crystal	method	remark	work of separation [J/m²]
P63/mmc V2GaC(0001) on Cmcm YSi(010)	ML-r²SCAN+rVV10	this method failed a lab check	2.77